These calculated values have been blurred a little, so none is exact.

Within the approximate DFT-r2SCAN approximation, the E(d = 4.5 Å) − E(nearest pair) for q = -1 (lowest found) for a complex of Al at the Ga position and Be at the Ga position in alpha-gallium mononitride takes the value -0.1 eV.
Result for a complex of Ge at the Al position and Y at the Al position in wurtzite aluminium nitride, approximate DFT-r2SCAN level, E(d = 4.37 Å) − E(nearest pair) for q = +1 (lowest found): about 0.09 eV.
For a complex of Y at the Al position and Zr at the Al position in alpha-aluminum(III) oxide (R-3c, No. 167), the approximate DFT-r2SCAN E(d = 3.85 Å) − E(nearest pair) for q = +1 (lowest found) is 0.42 eV.
Checked the approximate DFT-r2SCAN E(d = 4.92 Å) − E(nearest pair) for q = 0 (lowest found) for N on O's site next to Ta on Hf's site in monoclinic HfO2 (P21/c) and got about 0.68 eV.
Based on approximate DFT-r2SCAN, the E(d = 6.13 Å) − E(nearest pair) for q = -2 (lowest found) for a complex of Si at the Sb position and Si at the Sb position in cubic gallium(III) antimonide is estimated at 0.22 eV.
Within approximate DFT-r2SCAN, the E(d = 4.47 Å) − E(nearest pair) for q = +2 (lowest found) for a complex of Ge at the Ga position and Zr at the Ga position in β-gallium sesquioxide comes to 0.1 eV.
The entry for Hf on In's site next to Hf on In's site in bixbyite In2O3 (Ia-3) records the approximate DFT-r2SCAN E(d = 5.13 Å) − E(nearest pair) for q = +2 (lowest found) as about -0.1 eV.
Next is a complex of F at the O position and Sc at the Hf position in monoclinic hafnium(IV) oxide, where approximate DFT-r2SCAN puts the E(d = 3.57 Å) − E(nearest pair) for q = 0 (lowest found) at about 0.5 eV.
For a complex of C at the O position and Ti at the Zr position in monoclinic zirconium(IV) oxide, the approximate DFT-r2SCAN E(d = 4.63 Å) − E(nearest pair) for q = -2 (lowest found) is 0.6 eV.
The predicted E(d = 4.13 Å) − E(nearest pair) for q = +1 (lowest found) for a complex of N at the O position and a vacancy on the O sublattice in cassiterite (tin(IV) oxide), using approximate DFT-r2SCAN, is about 0.55 eV.
